CdS(111)A (F4̄3m) deposited on RbTmS₂(101̄4) (R3̄m) by ML-r2SCAN+rVV10 (remark: this method failed a lab check) -> work of separation 0.73 J/m²
HfAu2Ga7 [P4/mnc], (112) surface by ML-DFT (r2SCAN) -> surface energy 0.74 J/m2
amorphous SiO2/HfO2 with an oxide layer of 50% Gd and 50% La, at 10.9×10¹⁴ cations/cm² by ML-DFT (r2SCAN) (remark: a learned potential made the glass; this method failed a lab check; the HfO2 is largely crystalline) -> threshold shift -0.561 V
Y₈GaSe₄ [No. 87] by ML-DFT (r2SCAN) -> shear modulus 33.3 GPa
CdMnI₄ [No. 12], (010)-oriented surface, from the bulk band edges by ML-hybrid DFT (HSE06) -> ionization energy 6.56 eV
CaMoTeO₆ [No. 18], oxygen self-interstitial by ML-r2SCAN+rVV10 with HSE06 band edges (remark: further charges may be stable) -> transition level above valence band (+1/0) 1.14 eV
Nd₆TeO₁₂ [No. 148] by ML-DFT (r2SCAN) -> static permittivity 15.6
1L BiOCl supported on Sc(101̄0) by ML-r2SCAN+rVV10 with HSE06 band edges (remark: this method failed a lab check) -> electron barrier 0.46 eV
Li₃Fe₂F₈ [No. 12] by ML-hybrid DFT (HSE06) -> estimated band gap 0.28 eV
barium indium niobate (Ba₂InNbO₆) [No. 225], fluorine-for-oxygen substitution by ML-r2SCAN with HSE06 band edges (remark: further charges may be stable) -> transition level above valence band (+1/0) 4.19 eV
Ce₂Ru₂Al [No. 64] by ML-DFT (r2SCAN) -> energy of formation -0.54 eV/atom
Ta₀.₄₉Al₀.₄₃Si₀.₀₈O₂.₀₃ glass by ML-r2SCAN+rVV10 (remark: a learned potential made the glass) -> formation energy -3.08 eV/atom
junction between In₀.₂₅Ga₀.₇₅P and In₀.₄₃₇₅Al₀.₃₁₂₅Ga₀.₂₅P (substrate: AlAs₀.₁₈₇₅P₀.₈₁₂₅(001)) by ML-HSE06 + spin-orbit coupling (remark: this method failed a lab check) -> hole barrier from the first layer into the second 0.12 eV
junction between In₀.₄₃₇₅Ga₀.₅₆₂₅P and In₀.₃₇₅Ga₀.₆₂₅P (substrate: Al₀.₉₃₇₅Ga₀.₀₆₂₅As(001)) by ML-HSE06 + spin-orbit coupling (remark: this method failed a lab check) -> electron barrier from the first layer into the second 0.02 eV
Li₃TlGa₂O₆ [No. 36] by ML-r2SCAN+rVV10 -> shear modulus 39.5 GPa
SiGe(110) covered by WIr by ML-r2SCAN with HSE06 band edges (remark: this method failed a lab check) -> electron barrier 0.73 eV
Li₂Al₂W₃SO₁₆ [No. 35] by ML-DFT (r2SCAN) -> shear modulus 97 GPa
Pn-3m SiC2N4(100) on Fd-3m MgAl2O4(110) by ML-r2SCAN+rVV10 (remark: this method failed a lab check) -> work of separation 1.66 J/m²
Th₄Mg₃ZnAu₁₆ [No. 186] by ML-DFT (r2SCAN) -> shear modulus 29.1 GPa
Zn₃HgGeSe₅ [No. 2], evaluated at temperature T = 300 K by ML-DFT (r2SCAN) -> isotopically pure lattice thermal conductivity 1.29 W/(m K)
amorphous W33Ge11Se56 by ML-r2SCAN with HSE06's shift (remark: a learned potential made the glass; this method failed a lab check) -> estimated Tauc gap 1.89 eV
La₀.₆₂Zr₀.₃₈O₁.₆₉ glass by ML-DFT (r2SCAN) (remark: a learned potential made the glass) -> static dielectric constant 25.3
Nd3Sm3N2O6 [Pnma] by ML-DFT (r2SCAN) -> static permittivity 28.1
junction between In₀.₃₁₂₅Ga₀.₆₈₇₅P₀.₈₇₅Sb₀.₁₂₅ and GaAs₀.₃₁₂₅P₀.₆₈₇₅ (substrate: AlAs(001)) by ML-HSE06 + spin-orbit coupling (remark: this method failed a lab check) -> hole barrier from the first layer into the second 0.05 eV